Machine-learning estimates, not calculations

Compound; Symmetry; Case; Functional; Remark; Result
monoclinic Ga2O3; -; Fe on Ga's site next to Mo on Ga's site; ML-predicted HSE06; shallow levels aren't counted; CBM-referenced depth of ε(+1/0) 1.13 eV
bixbyite Sc2O3; -; +2 state of Se on the O site paired with a O vacancy; surrogate r2SCAN; -; energy barrier for diffusion (excluding formation) 2.13 eV
m-HfO2; -; Ni at an interstitial site and N on the O sublattice side by side; ML-estimated HSE06; -; association energy for N_O(+1) + Ni_i(+2) → N_O–Ni_i(+3) 0.44 eV
wurtzite AlN; -; C_Al-V_Al pair; ML-HSE06; shallow levels aren't counted; ε(+2/+1) above the valence band maximum 0.54 eV
zinc-blende CdTe; F-43m; Na atom at an interstitial site beside a K atom at an interstitial site; ML-predicted HSE06; -; binding energy at E_F = the valence band's top -0.28 eV
4H-SiC; -; interstitial F next to interstitial Na; surrogate HSE06; -; binding energy for E_F pinned at the valence band's top 0.13 eV
α-Al2O3; R-3c; As_Al-Sr_Al pair; ML-HSE06; -; charge-conserving binding energy for As_Al(+2) + Sr_Al(0) → As_Al–Sr_Al(+2) 0.63 eV
orthorhombic Si2N2O; -; single Sn atom replacing Si adjacent to the Cu_Si substitutional defect; ML-predicted HSE06; -; binding energy of the -5 complex -1.93 eV
low quartz (SiO2); -; 1NN complex of the C_i defect with the Ga_Si substitutional defect; ML-estimated HSE06; -; binding energy (positive if they attract) (Fermi level at mid-gap) 1.35 eV
zinc-blende SiGe; F-43m; nearest-neighbor pair of a vacant Si site and Al substituting for Si, an ordered alloy; estimated HSE06; -; binding energy (attraction positive) for Al_Si(-1) + v_Si(-1) → Al_Si–v_Si(-2) -0.14 eV
cubic Y2O3; Ia-3; Sb at a site normally held by Y with Zn occupying one Y site as its nearest neighbour; estimated HSE06; -; Fermi-level-dependent binding energy at the conduction band's bottom -0.67 eV
MgO; Fm-3m; Mn-on-Mg substitution in the first coordination shell of one Sr atom in place of a host Mg atom; ML-predicted HSE06; shallow levels aren't counted; ε(+3/+2) referenced to the valence band edge 0.21 eV